Machine-learning estimates, not calculations

Compound & Method & Remark & Work of separation [J m-2] \\
\hline
I4/mmm Sr$_{4}$As$_{2}$O(001)/Pnma Sr$_{3}$SiO(010) stack & ML-predicted r2SCAN+rVV10 & - & 1.1 \\
I4$_{1}$/amd Sn(100)/C2/m CoGe(001) stack & ML-predicted r2SCAN+rVV10 & - & 2.6 \\
R3m NiS(02$\bar{2}$1)/Pm$\bar{3}$m CoGa(110) stack & ML-predicted r2SCAN+rVV10 & - & 1.9 \\
P4/nmm PaAs$_{2}$(001)/P6$_{3}$/mmc Pt$_{2}$Si$_{3}$(0001) stack & ML-predicted r2SCAN+rVV10 & - & 1.6 \\
P$\bar{4}$m2 AlInP$_{2}$(100) [zincblende (110)]/Cmc2$_{1}$ Bi$_{2}$GeO$_{5}$(100) stack & ML-predicted r2SCAN+rVV10 & - & 1.8 \\
Pm$\bar{3}$m AuZn(110)/Fm$\bar{3}$m HfN(100) stack & ML-predicted r2SCAN+rVV10 & - & 2.2 \\
Cmcm NiB(010)/R$\bar{3}$m Sb(0001) stack & ML-predicted r2SCAN+rVV10 & - & 1.1 \\
Cmcm Zr3AlN(021) on Fm-3m MgO(100) & ML-predicted r2SCAN+rVV10 & this method failed a lab check: work of separation & 1.2 \\
Cmcm HfTe$_{5}$(021)/P2$_{1}$3 RhSi(110) stack & ML-predicted r2SCAN+rVV10 & - & 1 \\
Pnma FeB(001) on P-3m1 SrZn2P2(10-11) & ML-predicted r2SCAN+rVV10 & this method failed a lab check: work of separation & 1.2 \\
Pm$\bar{3}$m CsPbBr$_{3}$(110)/Fm$\bar{3}$m PbS(100) stack & ML-predicted r2SCAN+rVV10 & - & 0.2 \\
Pmmn CuTe(001)/P2$_{1}$ Te$_{2}$O$_{5}$(10$\bar{1}$) stack & ML-predicted r2SCAN+rVV10 & this method failed a lab check: work of separation & 0.3 \\